Cr<sub>1.95</sub>Rh<sub>0.03</sub>O<sub>3</sub> (room temperature) — ML-estimated formation enthalpy: -2.37 eV/atom
- NaCu<sub>3</sub>S<sub>2</sub>: ML-estimated formation enthalpy per atom ~ -0.33 eV/atom
Here, ZnGeO<sub>3</sub> has an ML-estimated enthalpy of formation of -1.89 eV/atom.
For comparison, V<sub>5</sub>Ga<sub>3</sub>Sb<sub>2</sub>O<sub>22</sub> has an ML-estimated enthalpy of formation of -2.13 eV per atom.
Working with Rh4C3? Remember its ML-estimated enthalpy of formation is 0.05 eV/atom.
In the case of Ca<sub>0.8</sub>Sr<sub>0.2</sub>ZrO<sub>3</sub>, the room-temperature ML-estimated energy of formation is -3.66 eV per atom.
The ML-estimated formation enthalpy of Na<sub>5</sub>Pb<sub>2</sub>O<sub>6</sub> is on the order of -1.48 eV/atom.